Predictions of a model fitted to DFT for materials that may not exist:

InTi in contact with a-ZrO2, with 7 O/nm² at the interface by ML-DFT-r2SCAN (remark: a learned potential made the glass) -> unrelaxed work of separation 3.42 J/m²
CaYPdAu (Amm2) by ML-DFT-r2SCAN -> estimated band gap 0.00 eV
orthorhombic CsRbPtSe2 (Pna2_1) by ML-r2SCAN+rVV10 -> shear modulus 13.5 GPa
a-Ga0.8Nb0.2O1.7/4H-SiC by ML-r2SCAN with hybrid band edges (remark: a learned potential made the glass; this method failed a lab check) -> electron barrier -0.25 eV
orthorhombic HfGe (Pnma), Ge vacancy (Va_Ge) diffusion, path: the easiest by ML-r2SCAN on a learned potential's paths -> migration barrier 0.71 eV
84.4SiO$_2$–8.7Li$_2$O–6.9Y$_2$O$_3$ glass (mol%) by ML-r2SCAN+rVV10 (remark: a learned potential made the glass) -> formation energy -3.03 eV/atom
RhIn3Si2 (P-62m) by ML-DFT-r2SCAN -> bulk modulus 87 GPa
tetragonal CaAl2Zn8Cu2Au2 (P4/mmm) by ML-DFT-r2SCAN -> shear modulus 33.7 GPa
amorphous Zn0.71Sn0.22Ga0.07O1.255 by ML-r2SCAN+rVV10 (remark: a learned potential made the glass) -> Young's modulus 105 GPa
Gd6PuO12 (R-3), at 300 K by ML-r2SCAN+U -> isotopically pure lattice thermal conductivity 4.9 W/(m K)
monoclinic ScAgSn2S4 (P2/m), (100) face, from the bulk band edges by ML-DFT-HSE06 -> ionization potential 4.33 eV
rhombohedral Bi (R-3m), dilute limit of Ni doping by ML-r2SCAN+rVV10 -> heat of solution from its element 1.80 eV